Estimates, from a fitted model

ML-estimated band gap [eV]:
Cu2MgSnSe3S (Cm) = 1.34
Ga1.69Ni0.31O3 = 4.12
In0.24Ga0.76P (F-43m, cubic) = 2.21
SbAgMo2O7 = 2.30
NdTe0.95Hf0.05BrO3 = 3.61
Cs2LiCeCl6 = 3.91
MnHgTe2 = 0.82
AsS5SbSr2 = 1.89
KSb(TeO4)2 = 3.20
K2TiO3 (C2/c) = 4.21
SrAg1.8Rb0.2SnS4 (I222, orthorhombic) = 1.74
KZrAgS3 = 1.88
Al0.91Mn0.09N (P63mc) = 5.06
HTaSe2O7 = 4.30
Cr2O2.4S0.6 = 2.25
Ag2Ga0.8In0.2AlSe4 = 2.14
Ba2Zn2O2SeS = 3.33
AuSb2Se4Br = 1.33
LaMg3As3 = 0.88
Ag2BeGeS0.7Se3.3 = 2.11
HgH5B2PO3 = 4.14
Ga1.8In0.2S3 = 3.07
Ga2FeS2.91O1.09 = 1.90
As2BaNb2O11 = 3.37